At the ML-r2SCAN+rVV10 with HSE06 band edges level, the SiS₂ (010)/BaSnO₃ (100) interface, lattice match 2 shows a band offset VBM(SiS₂) − VBM(BaSnO₃) of -0.82 eV.